Surrogate-model predictions for possibly hypothetical materials (not simulated directly):

We ran ML-r2SCAN with HSE06's shift on melt-quenched amorphous tungsten titanium oxide (W0.72Ti0.28O2.72) (remark: a learned potential made the glass; this method failed a lab check) and found that its estimated Tauc gap energy ET is 4.0 eV.
When amorphous La41Sc35Cr24 oxynitride with 14% N is calculated with ML-r2SCAN with HSE06's shift (remark: a learned potential made the glass; this method failed a lab check), the estimated Tauc gap energy ET is 3.6 eV.
When melt-quenched amorphous Si22.9Zn11.7Mg10.3O29.2N25.9 is calculated with ML-r2SCAN with HSE06's shift (remark: a learned potential made the glass; this method failed a lab check), the estimated Tauc gap energy ET is 4.0 eV.
We ran ML-r2SCAN with HSE06's shift on melt-quenched amorphous calcium lanthanum titanium oxide (Ca0.6La0.33Ti0.07O1.235) (remark: a learned potential made the glass; this method failed a lab check) and found that its estimated Tauc gap energy ET is 4.5 eV.
When melt-quenched amorphous Sn2GeTe6Se is calculated with ML-r2SCAN with HSE06's shift (remark: a learned potential made the glass; this method failed a lab check), the estimated Tauc gap energy ET is 0.4 eV.
When amorphous Al93La7 oxide is calculated with ML-r2SCAN with HSE06's shift (remark: a learned potential made the glass; this method failed a lab check), the estimated Tauc gap energy ET is 6.2 eV.
When melt-quenched amorphous Si11.6Hf9.1Zr8.4Y6O60.4N4.5 is calculated with ML-r2SCAN with HSE06's shift (remark: a learned potential made the glass; this method failed a lab check), the estimated Tauc gap energy ET is 4.7 eV.
We ran ML-r2SCAN with HSE06's shift on amorphous Ge11Se58Te31 (remark: a learned potential made the glass; this method failed a lab check) and found that its estimated Tauc gap energy ET is 1.0 eV.
When amorphous Ta75B25 oxide is calculated with ML-r2SCAN with HSE06's shift (remark: a learned potential made the glass; this method failed a lab check), the estimated Tauc gap energy ET is 4.8 eV.
We ran ML-r2SCAN with HSE06's shift on amorphous Cu74Pb16Si10 oxide (remark: a learned potential made the glass; this method failed a lab check) and found that its estimated Tauc gap energy ET is 3.3 eV.
We ran ML-r2SCAN with HSE06's shift on melt-quenched amorphous Te-As-Se-Ge (30 at.% As, 14 at.% Se and 11 at.% Ge, balance Te) (remark: a learned potential made the glass; this method failed a lab check) and found that its estimated Tauc gap energy ET is 0.8 eV.
We ran ML-r2SCAN with HSE06's shift on melt-quenched amorphous hafnium zirconium aluminum oxide (Hf0.44Zr0.33Al0.23O1.885) (remark: a learned potential made the glass; this method failed a lab check) and found that its estimated Tauc gap energy ET is 5.3 eV.
When melt-quenched amorphous lanthanum zirconium hafnium oxide (La0.57Zr0.33Hf0.1O1.715) is calculated with ML-r2SCAN with HSE06's shift (remark: a learned potential made the glass; this method failed a lab check), the estimated Tauc gap energy ET is 5.2 eV.
We ran ML-r2SCAN with HSE06's shift on amorphous Fe70Si30 oxide (remark: a learned potential made the glass; this method failed a lab check) and found that its estimated Tauc gap energy ET is 4.2 eV.
We ran ML-r2SCAN with HSE06's shift on amorphous Co71Al29 oxide (remark: a learned potential made the glass; this method failed a lab check) and found that its estimated Tauc gap energy ET is 3.8 eV.
We ran ML-r2SCAN with HSE06's shift on melt-quenched amorphous magnesium hafnium zirconium aluminum oxide (Mg0.48Hf0.24Zr0.16Al0.12O1.46) (remark: a learned potential made the glass; this method failed a lab check) and found that its estimated Tauc gap energy ET is 5.5 eV.
When melt-quenched amorphous aluminum silicon boron oxide (Al0.43Si0.41B0.16O1.705) is calculated with ML-r2SCAN with HSE06's shift (remark: a learned potential made the glass; this method failed a lab check), the estimated Tauc gap energy ET is 6.6 eV.
We ran ML-r2SCAN with HSE06's shift on melt-quenched amorphous Te-Ga-Ge (15 at.% Ga and 7 at.% Ge, balance Te) (remark: a learned potential made the glass; this method failed a lab check) and found that its estimated Tauc gap energy ET is 0.6 eV.
When melt-quenched amorphous (Sn0.56Ti0.44)O2 is calculated with ML-r2SCAN with HSE06's shift (remark: a learned potential made the glass; this method failed a lab check), the estimated Tauc gap energy ET is 3.6 eV.
We ran ML-r2SCAN with HSE06's shift on melt-quenched amorphous Te-Ge-Sb (27 at.% Ge and 24 at.% Sb, balance Te) (remark: a learned potential made the glass; this method failed a lab check) and found that its estimated Tauc gap energy ET is 0.4 eV.
When amorphous Zr50Hf27Al17La6 oxynitride with 38% N is calculated with ML-r2SCAN with HSE06's shift (remark: a learned potential made the glass; this method failed a lab check), the estimated Tauc gap energy ET is 3.4 eV.
We ran ML-r2SCAN with HSE06's shift on melt-quenched amorphous Si25.3Al10Y3.1O44.4N17.3 (remark: a learned potential made the glass; this method failed a lab check) and found that its estimated Tauc gap energy ET is 5.3 eV.
When amorphous Zr44Ge32Te24 is calculated with ML-r2SCAN with HSE06's shift (remark: a learned potential made the glass; this method failed a lab check), the estimated Tauc gap energy ET is 1.9 eV.
When melt-quenched amorphous Zr22.9Sc20.3O17.6N39.2 is calculated with ML-r2SCAN with HSE06's shift (remark: a learned potential made the glass; this method failed a lab check), the estimated Tauc gap energy ET is 2.8 eV.